At the ML-r²SCAN level, Be2CrRe5B8 [Pca21] shows an absorption of a small sphere in water (700 to 1350 nm) of 3.84 μm²/μm³.